At the ML-r2SCAN meta-GGA level, Zn₂Lu₂O₅ (space group #185) shows an optical dielectric constant calculated with r2SCAN of 4.00. At the ML-r2SCAN meta-GGA level, Ba₃O₂Cl (space group #164) shows a room-temperature resistivity of 62 μΩ cm.